Predictions of a model fitted to DFT for known or invented materials (not simulated directly).

Compound	Theory	Remark	Electron barrier [eV]
film of CuAl2 on Si (111), with segregated Sr	ML-r2SCAN with HSE06 band edges	this method failed a lab check	0.49
film of Ca2N on CdZnTe2 (110)	ML-r2SCAN with HSE06 band edges	this method failed a lab check	0.20
film of LaPb3 on InGaAs2 (110)	ML-r2SCAN with HSE06 band edges	this method failed a lab check	-0.11
film of WSi2 on F-terminated diamond (110)	ML-r2SCAN with HSE06 band edges	this method failed a lab check	1.35
film of TiZn2 on c-BN (001)	ML-r2SCAN with HSE06 band edges	this method failed a lab check	3.06
film of La5Si3 on GaN (0001)	ML-r2SCAN with HSE06 band edges	this method failed a lab check	0.42
VP4 on AlGaAs2(001)	ML-r2SCAN with HSE06 band edges	this method failed a lab check	0.99
ZrTe3 on Si(001)	ML-r2SCAN with HSE06 band edges	this method failed a lab check	0.33
film of Li on 6H-SiC (0001)	ML-r2SCAN with HSE06 band edges	this method failed a lab check	0.90
film of TiRe on GaP (001)	ML-r2SCAN with HSE06 band edges	this method failed a lab check	1.04
film of LaIr2 on N-terminated diamond (110)	ML-r2SCAN with HSE06 band edges	this method failed a lab check	2.82
V2AlC on ZnO(10-10)	ML-r2SCAN with HSE06 band edges	this method failed a lab check	-0.15